Estimated by a model fitted to DFT

Within ML-r2SCAN, Ag(Ge) diffusing via V(Ge) [-1] in Ge (diamond-cubic) is found to have a hopping barrier for long-range diffusion of 1.2 eV.
Diffusing Co interstitials carrying total charge +2 in polar orthorhombic HfO2 was studied in estimated r2SCAN, where its diffusion barrier equals 2.73 eV.
N migration by the interstitial mechanism in SiC (F-43m) (3C, charge +2) was studied in ML-predicted r2SCAN, where its kinetic barrier to long-range diffusion equals 2.46 eV.
Within estimated r2SCAN, migration of interstitial Mo in C (Fd-3m) (diamond-cubic, charge +2) is found to have a diffusion barrier of 3.41 eV.
Within ML-predicted r2SCAN, interstitial phosphorus diffusion in GeO2 (P42/mnm) (rutile, charge -1) is found to have a migration enthalpy of 1.22 eV.
Within ML-predicted r2SCAN, the Ti_Zr-V_Zr pair, q = -4 in ZrO2 (P42/nmc) (tetragonal) is found to have a diffusion barrier of 2.94 eV.
Within ML-estimated r2SCAN, the +2 state of N on interstitial sites in GaP (F-43m) (zinc-blende) is found to have a migration barrier of 1.49 eV.
C substituting O and migrating via a O vacancy carrying total charge +2 in ZrSiO4 (zircon-type) was studied in ML-r2SCAN, where its migration barrier equals 2.28 eV.